| crystal | space group | method | high-frequency dielectric constant |
|---|---|---|---|
| Ca3SrZr4O12 | Cmcm | ML-r²SCAN | 4.19 |